Compound, Method, Unrelaxed W_sep [J/m^2]
monolayer PtTe2/Sn(101) interface, ML-r2SCAN+rVV10, 0.53
monolayer BiOBr/Td-WTe2 interface, ML-r2SCAN+rVV10, 0.21
monolayer GeS on CoSi2(110), ML-r2SCAN+rVV10, 1.81
monolayer MoTe2 on PtTe2, ML-r2SCAN+rVV10, 0.28
monolayer α-In2Se3 (tetrahedral In down)/Zn(0001) interface, ML-r2SCAN+rVV10, 0.33
monolayer MoTe2/Ti(11-20) interface, ML-r2SCAN+rVV10, 2.40
monolayer MoS2/Ta(111) interface, ML-r2SCAN+rVV10, 2.30
monolayer ZrS2/Pd(110) interface, ML-r2SCAN+rVV10, 1.80
monolayer WSi2N4/Mg(0001) interface, ML-r2SCAN+rVV10, 0.21
monolayer ZrS2/Ta(111) interface, ML-r2SCAN+rVV10, 2.98
monolayer ZrS2 on PtTe, ML-r2SCAN+rVV10, 0.29
monolayer PdSe2/Al(100) interface, ML-r2SCAN+rVV10, 3.68